Within ML-r2SCAN+rVV10 with HSE06 band edges, SrF2(110) (fluorite structure) with an Ag(001) overlayer is found to have an E_c − E_F at the interface of 4.03 eV.

Within ML-r2SCAN+rVV10 with HSE06 band edges, CaWO4(112) (scheelite structure) with an Ir(111) overlayer is found to have an E_c − E_F at the interface of 1.91 eV.

C(001) (diamond structure) with a Rh(111) overlayer was studied in ML-r2SCAN+rVV10 with HSE06 band edges, where its E_c − E_F at the interface equals 4.51 eV.

Within ML-r2SCAN+rVV10 with HSE06 band edges, K-terminated KMgF3(001) (cubic perovskite structure) with a Pd(001) overlayer is found to have an E_c − E_F at the interface of 5.69 eV.

Within ML-r2SCAN+rVV10 with HSE06 band edges, CaTiO3(100) (orthorhombic perovskite structure) with a Ba(110) overlayer is found to have an E_c − E_F at the interface of -0.03 eV.

Within ML-r2SCAN+rVV10 with HSE06 band edges, Pt(001) on Li2SiO3(100) (lithium metasilicate structure) is found to have an E_c − E_F at the interface of 3.98 eV.

Within ML-r2SCAN+rVV10 with HSE06 band edges, Zr-terminated CaZrO3(010) (orthorhombic perovskite structure) with a CoAl(110) overlayer is found to have an E_c − E_F at the interface of 2.20 eV.

Within ML-r2SCAN+rVV10 with HSE06 band edges, Zr(0001) on NaTaO3(120) (orthorhombic perovskite structure) is found to have an E_c − E_F at the interface of -0.07 eV.

ZrO2(101) (tetragonal zirconia structure) with a CoAl(110) overlayer was studied in ML-r2SCAN+rVV10 with HSE06 band edges, where its E_c − E_F at the interface equals 1.69 eV.

MgTiO3(10−14) (ilmenite structure) with a RuAl(110) overlayer was studied in ML-r2SCAN+rVV10 with HSE06 band edges, where its E_c − E_F at the interface equals 1.17 eV.

Within ML-r2SCAN+rVV10 with HSE06 band edges, HfO2(−111) (baddeleyite structure) with a Re(0001) overlayer is found to have an E_c − E_F at the interface of 2.03 eV.

Within ML-r2SCAN+rVV10 with HSE06 band edges, Li2O(110) (antifluorite structure) with a Ni(001) overlayer is found to have an E_c − E_F at the interface of 3.47 eV.

Within ML-r2SCAN+rVV10 with HSE06 band edges, Al3Sc(111) on YF3(010) (β-YF3 structure) is found to have an E_c − E_F at the interface of 3.18 eV.

Within ML-r2SCAN+rVV10 with HSE06 band edges, CaF2(110) (fluorite structure) with a Pb(111) overlayer is found to have an E_c − E_F at the interface of 4.30 eV.

BaSO4(001) (baryte structure) with a Zn(0001) overlayer was studied in ML-r2SCAN+rVV10 with HSE06 band edges, where its E_c − E_F at the interface equals 3.96 eV.

Na2O(111) (antifluorite structure) with a Ni(001) overlayer was studied in ML-r2SCAN+rVV10 with HSE06 band edges, where its E_c − E_F at the interface equals 2.51 eV.

Within ML-r2SCAN+rVV10 with HSE06 band edges, Pt(001) on Zr-ended CaZrO3(010) (orthorhombic perovskite structure) is found to have an E_c − E_F at the interface of 3.03 eV.

Within ML-r2SCAN+rVV10 with HSE06 band edges, GeO2(100) (rutile structure) with a Ga(010) overlayer is found to have an E_c − E_F at the interface of -0.11 eV.

Within ML-r2SCAN+rVV10 with HSE06 band edges, Ga(010) on CaMoO4(001) (scheelite structure) is found to have an E_c − E_F at the interface of 0.53 eV.

Within ML-r2SCAN+rVV10 with HSE06 band edges, WO3(010) (monoclinic tungsten trioxide structure) with a Zn(0001) overlayer is found to have an E_c − E_F at the interface of 0.12 eV.

Within ML-r2SCAN+rVV10 with HSE06 band edges, ZnGa2O4(001) (spinel structure) with a Cr(110) overlayer is found to have an E_c − E_F at the interface of 0.48 eV.

Within ML-r2SCAN+rVV10 with HSE06 band edges, BeAl2O4(101) (olivine structure) with a Rh(001) overlayer is found to have an E_c − E_F at the interface of 4.92 eV.

SnO2(101) (rutile structure) with a La(111) overlayer was studied in ML-r2SCAN+rVV10 with HSE06 band edges, where its E_c − E_F at the interface equals -0.43 eV.

LaAlO3(10−10) (rhombohedral perovskite structure) with a Co(0001) overlayer was studied in ML-r2SCAN+rVV10 with HSE06 band edges, where its E_c − E_F at the interface equals 1.91 eV.